# A fitted model's guesses for known or invented materials

Calculations on trigonal Zr₁₀Y₆N (P3̄1m) with ML-r2SCAN meta-GGA yield a mean sound speed of 2.88 km/s.
With ML-r2SCAN meta-GGA, we obtain for monoclinic Ba₄Ca₃Tl₂Ga₄Pd₄ (P2/m) a mean sound speed of 1.75 km/s.
Calculations on orthorhombic La₃ZnSi₂ (Pnma) with ML-r2SCAN meta-GGA yield a mean sound speed of 2.71 km/s.
Calculations on monoclinic Zr₂AgIn₂ (C2/m) with ML-r2SCAN meta-GGA yield a mean sound speed of 2.57 km/s.
With ML-r2SCAN meta-GGA, we obtain for Sr2RhBiN (P4/mmm) a mean sound speed of 2.38 km/s.
With ML-r2SCAN meta-GGA, we obtain for monoclinic Ta₂RuRh₃ (P2/m) a mean sound speed of 3.14 km/s.
Calculations on monoclinic NaLa(AsO₄)F (C2/m) with ML-r2SCAN meta-GGA yield a mean sound speed of 2.99 km/s.
With ML-r2SCAN meta-GGA, we obtain for triclinic Mg₂Al₃Ga₂ (P1̄) a mean sound speed of 2.99 km/s.
Calculations on rhombohedral Ba₄Sr₂Zn₃In₄Ga₂ (R3̄m) with ML-r2SCAN meta-GGA yield a mean sound speed of 2.06 km/s.
With ML-r2SCAN+U, we obtain for monoclinic Sr₂NiPtO₆ (P2₁/c) a mean sound speed of 2.97 km/s.
Calculations on La3HfIr4 (P4/mmm) with ML-r2SCAN meta-GGA yield a mean sound speed of 1.67 km/s.
With ML-r2SCAN meta-GGA, we obtain for orthorhombic ZrNi₄ (Immm) a mean sound speed of 3.40 km/s.
With ML-r2SCAN meta-GGA, we obtain for orthorhombic Rh₂Mg₅ (Pbam) a mean sound speed of 3.18 km/s.
Calculations on Cu4HfO4 (P4122) with ML-r2SCAN meta-GGA yield a mean sound speed of 2.00 km/s.
Calculations on NiRhGa (C2/m) with ML-r2SCAN meta-GGA yield a mean sound speed of 3.08 km/s.
With ML-r2SCAN meta-GGA, we obtain for tetragonal La₂Sc₄Cu₃O₂ (I4/mmm) a mean sound speed of 3.03 km/s.
Calculations on cubic Mo₆LaNi (Pm3̄) with ML-r2SCAN meta-GGA yield a mean sound speed of 3.01 km/s.
Calculations on rhombohedral CaNa₄Bi₂ (R3̄m) with ML-r2SCAN meta-GGA yield a mean sound speed of 2.03 km/s.
With ML-r2SCAN+U, we obtain for SrMnNi(PO4)2 (P-1) a mean sound speed of 3.66 km/s.
With ML-r2SCAN meta-GGA, we obtain for Ca2RhSi (Amm2) a mean sound speed of 2.73 km/s.
With ML-r2SCAN meta-GGA, we obtain for rhombohedral Ca₃Mg₃Ag₂Ru₄ (R3̄m) a mean sound speed of 2.72 km/s.
With ML-r2SCAN meta-GGA, we obtain for monoclinic Nb₄Ni₅Cu₂ (P2/m) a mean sound speed of 3.05 km/s.
With ML-r2SCAN meta-GGA, we obtain for rhombohedral Ba₃SF₃ (R3̄) a mean sound speed of 2.43 km/s.
With ML-r2SCAN+rVV10, we obtain for trigonal AgScAs₂Se₆ (P3̄1c) a mean sound speed of 1.89 km/s.